Rough figures, taken from calculations and perturbed at random.

For La on Hf's site next to Si on Hf's site in monoclinic HfO2 (P21/c), approximate DFT-HSE06 gives the association energy for neutral defects (energy cost of separating the pair) as about 1.11 eV.
The solute energy difference (germanium interior minus silicon interior) obtained with approximate DFT-HSE06 for substitutional Tl on Ge or Si sites at the Ge/Si(111) interface (1.95×10¹⁴ cm⁻²) is -0.5 eV.
Our approximate r2SCAN (VASP, relaxed) estimate of the segregation energy E_seg from the bulk for the B impurity occupying Si site 5 in the amorphous Ti₀.₅₀Si₀.₅₀ contact film on Si (sample 9, neighbouring atoms: 7 Ti and 1 Si) is 0.0 eV.
Using approximate DFT-r2SCAN, we find that the association energy for (Sr_Hf-Ta_Hf)′′′′ formed from Sr_Hf′′ + Ta_Hf′′ (energy cost of separating the pair) for the strontium–tantalum complex (SrHf–TaHf) in ferroelectric orthorhombic hafnium oxide (remark: some electrons of Sr_Hf–Ta_Hf(-4) may be the host's own) is -0.24 eV.
What does approximate DFT-r2SCAN give for the ε(+1/0) − Ev of La on Ca's site next to La on Ca's site in CaF2 (Fm-3m)? 6.50 eV.
The ε(+1/−1) − Ev that approximate DFT-r2SCAN assigns to the hafnium–oxygen complex (Hf_La–Oᵢ) in hexagonal lanthanum oxide is 0.80 eV.
Q: What is the approximate DFT-HSE06 association energy for neutral defects (energy cost of separating the pair) for C on N's site next to a vacancy of Ga in wurtzite GaN (P63mc) (remark: C_N–v_Ga(0) can rearrange into a lower defect; C_N–v_Ga can rearrange into a lower defect)? A: 2.88 eV.
Applied to the boron–vacancy complex (BMg–VMg) in magnesium oxide, approximate DFT-HSE06 gives the association energy for (B_Mg-Va_Mg)•• formed from B_Mg• + Va_Mg• (energy cost of separating the pair) as 0.72 eV.
System: Mn migration by the interstitial mechanism in LiTaO3 (R3c, rhombohedral, charge +2, unpaired electrons: 5); functional: approximate DFT-r2SCAN; migration energy (Em) for three-dimensional transport: about 2.42 eV.
The entry for vacancy-assisted diffusion of substitutional gallium on aluminum sites in θ-alumina (q=-3) records the approximate DFT-r2SCAN Em in the (1 0 0) plane (upper bound) as 2.35 eV.
Q: What is the approximate DFT-r2SCAN solute-vacancy binding energy (positive when binding is favorable) for vacancy-assisted diffusion of substitutional palladium on rhodium sites in rhodium? A: about 0.1 eV.
Estimated peak energy of the highest guest-atom jump for N migration by the vacancy mechanism in ZnO (P63mc, wurtzite, on O's site, paired with a vacancy of O, charge +1) (approximate DFT-HSE06): about 1.44 eV.
For the InTaO₄(111̄) (P2/c)/Ba₃Nb₂O₈(011̄2) (R3̄m) heterojunction, the approximate r2SCAN+rVV10 with HSE06 band edges valence band discontinuity ΔEv (positive if higher in InTaO₄) is -0.75 eV.
Turning to the aluminum–arsenic complex (AlGe–AsGe) in tetragonal germanium dioxide (remark: at or just beyond a band edge in HSE06), the approximate DFT-HSE06 Ec − ε(0/−2) amounts to 0.15 eV.
The predicted energy change on moving from the main interface site to an interstitial site in the bulk of silicon for interstitial fluorine at the interface of silicon grown on (001)-oriented Si₀.₇₅Ge₀.₂₅ (1.66×10¹⁴ cm⁻²) (remark: the alloy is an ordered stand-in), using approximate DFT-r2SCAN, is 0.00 eV.
Approximate DFT-HSE06 | the carbon–tantalum complex (CO–TaZr) in monoclinic zirconia (P2₁/c, #14) | metastable Ec − ε(+3/+2) | about 2.74 eV
[approximate DFT-HSE06] The metastable Ec − ε(+3/+2) for the aluminum–carbon complex (AlGa–CN) in gallium nitride is 3.2 eV.
If approximate DFT-HSE06 is used for the fluorine–zirconium complex (FO–ZrHf) in baddeleyite-type hafnium oxide, the resulting ε(+1/0) − Ev is about 5.2 eV.
